Approximate values: calculated results with some random noise added.

Density functional theory with approximate r²SCAN+rVV10 with HSE06 band edges puts the valence band step from HfSe₂ to MoSi₂N₄ for monolayer hafnium diselenide stacked on monolayer MoSi₂N₄ (remark: this method failed a lab check: barrier for holes) at -0.28 eV.
Within approximate r²SCAN+rVV10 with HSE06 band edges, the valence band step from SnS₂ to phosphorene for monolayer tin disulfide stacked on monolayer phosphorene (remark: unreliable, as it has next to no gap; this method failed a lab check: barrier for holes) comes to 1.97 eV.
Estimated valence band step from WTeSe to ZrSe₂ for monolayer WTeSe stacked on monolayer zirconium diselenide (remark: this method failed a lab check: barrier for holes) (approximate r²SCAN+rVV10 with HSE06 band edges): -0.6 eV.
For monolayer Mo₀.₅W₀.₅Te₂ stacked on monolayer platinum diselenide (remark: this method failed a lab check: barrier for holes), the valence band step from Mo₀.₅W₀.₅Te₂ to PtSe₂ at the approximate r²SCAN+rVV10 with HSE06 band edges level of theory is -0.38 eV.
The approximate r²SCAN+rVV10 with HSE06 band edges data give the valence band step from CaI₂ to SbI₃ for monolayer calcium iodide stacked on monolayer antimony triiodide (remark: this method failed a lab check: barrier for holes) as 0.67 eV.
Note on monolayer Mo₀.₅W₀.₅Se₂ stacked on monolayer hafnium diselenide (remark: this method failed a lab check: barrier for holes): valence band step from Mo₀.₅W₀.₅Se₂ to HfSe₂ with approximate r²SCAN+rVV10 with HSE06 band edges is about -0.7 eV.
If you need the valence band step from PtSeS to PtTeS for monolayer PtSeS stacked on monolayer PtTeS (remark: this method failed a lab check: barrier for holes), approximate r²SCAN+rVV10 with HSE06 band edges gives about 0.39 eV.
If approximate r²SCAN+rVV10 with HSE06 band edges is used for monolayer WTeSe stacked on monolayer gallium(II) sulfide (remark: this method failed a lab check: barrier for holes), the resulting valence band step from WTeSe to GaS is about -1.5 eV.
Within approximate r²SCAN+rVV10 with HSE06 band edges, the valence band step from BiOCl to CdI₂ for monolayer bismuth oxychloride stacked on monolayer cadmium iodide (remark: this method failed a lab check: barrier for holes) comes to about 1.63 eV.
For InSe on MoSi2N4 (remark: this method failed a lab check: barrier for holes), the valence band step from InSe to MoSi₂N₄ at the approximate r²SCAN+rVV10 with HSE06 band edges level of theory is about 0.3 eV.
